monoclinic Sr₉Mn₄V₂Pd₃O₂₇ [P2/c] | ML-r2SCAN+U | energy width ΔE of the hyperbolic window 0.03 eV
SrMgZn [P-62m] | ML-r2SCAN | energy width ΔE of the hyperbolic window 0.00 eV
tetragonal Ca₂Ni₃Ga₄Ge [P-4m2] | ML-r2SCAN | energy width ΔE of the hyperbolic window 0.00 eV
orthorhombic Rh₅Pt₆Sn [Immm] | ML-r2SCAN | energy width ΔE of the hyperbolic window 0.00 eV
trigonal Mg₃Ta₄Sn₃C₄ [P-3m1] | ML-r2SCAN | energy width ΔE of the hyperbolic window 0.06 eV
Ca2Ag3PdGa4 [P-4m2] | ML-r2SCAN | energy width ΔE of the hyperbolic window 0.00 eV
monoclinic ZrNb₆Mo₂ [C2/m] | ML-r2SCAN | energy width ΔE of the hyperbolic window 0.00 eV
tetragonal TaNi₅Al₄ [P4/mmm] | ML-r2SCAN | energy width ΔE of the hyperbolic window 0.00 eV